Predictions of a model fitted to DFT for materials that may not exist (not calculations)

## BaRhAsF (P4/nmm, #129)
ML-DFT (r2SCAN) results
ε1 at 633 nm: 7.2

## VWMn2 (Fm-3m)
ML-DFT (r2SCAN) results
ε1 at 633 nm: 6.8

## Sc2MnAl8FeGe (R3m, #160)
ML-DFT (r2SCAN) results
ε1 at 633 nm: 4.7

## YTl (R-3, #148)
ML-DFT (r2SCAN) results
ε1 at 633 nm: -3.4

## La6Zn12Ge11Pt3Rh3 (P-3m1, #164)
ML-DFT (r2SCAN) results
ε1 at 633 nm: 2.5

## CuHf4S8 (F-43m)
ML-DFT (r2SCAN) results
ε1 at 633 nm: 11.0

## Ba2Ag3InGe4 (P-4m2, #115)
ML-DFT (r2SCAN) results
ε1 at 633 nm: 3.0

## LaSc3NiGeC (Amm2, #38)
ML-DFT (r2SCAN) results
ε1 at 633 nm: 5.7

## In8Sb4Se3 (C2/m)
ML-DFT (r2SCAN) results
ε1 at 633 nm: 3.7

## La7Ga5 (C2/m, #12)
ML-DFT (r2SCAN) results
ε1 at 633 nm: -4.7

## Mg8Al (I4/mmm, #139)
ML-DFT (r2SCAN) results
ε1 at 633 nm: -35.3

## In4Au2Bi3 (C2/m)
ML-DFT (r2SCAN) results
ε1 at 633 nm: -21.7

## Eu2RhPtP2 (P-6m2, #187)
ML-DFT (r2SCAN) results
ε1 at 633 nm: -0.8

## PdGa4 (Imma)
ML-DFT (r2SCAN) results
ε1 at 633 nm: -18.7

## Mg4Re3Si2Ir9N3 (P4/mmm, #123)
ML-DFT (r2SCAN) results
ε1 at 633 nm: 6.9

## Ta2W5V (P321)
ML-DFT (r2SCAN) results
ε1 at 633 nm: -1.8

## GeSSe (P2_1/m, #11)
ML-r²SCAN+rVV10 results
ε1 at 633 nm: 8.4

## Pd3AuSe8 (C2/m)
ML-r²SCAN+rVV10 results
ε1 at 633 nm: -12.9

## Li3Zr2Ir4Te12 (P-3m1, #164)
ML-DFT (r2SCAN) results
ε1 at 633 nm: 10.6

## La3Rh2In4 (P-6, #174)
ML-DFT (r2SCAN) results
ε1 at 633 nm: 2.1

## TlPm4Te3 (Cmmm, #65)
ML-r²SCAN+rVV10 results
ε1 at 633 nm: 1.8

## Rh2CSe2 (R-3m, #166)
ML-r²SCAN+rVV10 results
ε1 at 633 nm: 6.0

## MgPdSi (P213)
ML-DFT (r2SCAN) results
ε1 at 633 nm: -1.7

## NaAu2 (P6_3/mmc, #194)
ML-DFT (r2SCAN) results
ε1 at 633 nm: -7.9

## Mg2RuSn (P6_3/mmc, #194)
ML-DFT (r2SCAN) results
ε1 at 633 nm: -1.3

## Sr2Ni3AlGe4 (P-4m2)
ML-DFT (r2SCAN) results
ε1 at 633 nm: -3.3

## Mn4ZnSi (P4/mcc, #124)
ML-DFT (r2SCAN) results
ε1 at 633 nm: 0.8

## SrAg6Ge2 (P4/mmm, #123)
ML-DFT (r2SCAN) results
ε1 at 633 nm: -6.9

## Hf4RuRh3 (I4/mmm, #139)
ML-DFT (r2SCAN) results
ε1 at 633 nm: -1.2

## SrMgSi (P-6m2)
ML-DFT (r2SCAN) results
ε1 at 633 nm: 11.2

## Ca2Mn4CuAu (P4/mmm, #123)
ML-DFT (r2SCAN) results
ε1 at 633 nm: -4.4

## ScCl (P-3m1, #164)
ML-r²SCAN+rVV10 results
ε1 at 633 nm: 6.5